ML-HSE06 gives S$_{\mathrm{B}}$ in EuB$_{2}$S$_{4}$ (P2$_{1}$/c) (remark: further charges may be stable) a transition level above valence band (+1/0) of 0.53 eV.

ML-r²SCAN+rVV10 with HSE06 band edges predicts that TaAs$_{2}$(20$\bar{1}$) (C2/m) on LaNbO$_{4}$(010) (C2/c) (remark: this method failed a lab check) has an electron barrier of 1.39 eV.

ML-r2SCAN predicts that (Be,W)O$_{x}$-inserted amorphous SiO$_{2}$/HfO$_{2}$ (inserted cations: 75% Be, 25% W) (remark: a learned potential made the glass; this method failed a lab check; the HfO2 is largely crystalline) has a threshold shift of 0.095 V.

ML-r2SCAN predicts that neutral V$_{\mathrm{Ta}}$ in Ta$_{4}$Nb$_{3}$Ru (P4/mmm) (Ta-rich) has a defect formation energy of 3.03 eV.

an ML model of a dielectric-dependent hybrid + spin-orbit coupling predicts that the β-AlIn$_{0.25}$Ga$_{0.75}$O$_{3}$/β-AlIn$_{0.5}$Ga$_{0.5}$O$_{3}$ heterojunction on β-Al$_{0.75}$Ga$_{1.25}$O$_{3}$($\bar{2}$01) (remark: this method failed a lab check) has a hole barrier from the first layer into the second of -0.31 eV.

ML-r²SCAN+rVV10 with HSE06 band edges gives monolayer BiOBr on Cu(100) (remark: this method failed a lab check) an electron barrier of -0.51 eV.

ML-r2SCAN gives TiFe$_{2}$Co$_{2}$H (Aem2) a bulk modulus of 170 GPa.

ML-r²SCAN+U gives Ga$_{2}$Ti$_{4}$O$_{9}$ (C2/c) a hole mass of 4.0 m_e.